SrAuV (space group P6_3/mmc); ML-r2SCAN+rVV10; modulus of elasticity in shear 24.9 GPa
Tb4AsSe3 (space group R-3m); ML-r2SCAN+rVV10; modulus of elasticity in shear 47.1 GPa
Ga3Rh(BrO2)4(BrO3)16 (space group P1); ML-DFT-r2SCAN; modulus of elasticity in shear 11.9 GPa
In8Pd3Pt2Rh3 (space group P321); ML-DFT-r2SCAN; modulus of elasticity in shear 39.3 GPa